Machine-learning estimates, not calculations

V8N (100) deposited on ScPdSb (100) by ML-predicted r2SCAN+rVV10 (remark: this method failed a lab check: work of separation) -> work of separation 2.84 J/m²
Ti3AlC2 (0001) deposited on AuZn (100) by ML-predicted r2SCAN+rVV10 -> work of separation 3.72 J/m²
P-3m1 SrMg2N2(10-11) on Fd-3m Ca2Ta2O7(110) by ML-predicted r2SCAN+rVV10 -> work of separation 1.24 J/m²
Nb2C (100) deposited on Cu2ZnSiS4 (010) by ML-predicted r2SCAN+rVV10 (remark: this method failed a lab check: work of separation) -> work of separation 2.1 J/m²